crystal; symmetry; functional; result
Zr₃GeO₈ (101)/AlInAs₂ (100) [zincblende (110)] interface; -; ML-r²SCAN+rVV10 with HSE06 band edges; valence offset (film less substrate) -3.46 eV
Zn₃Pt₇Ba₂; No. 164; ML-r2SCAN; bulk modulus 127 GPa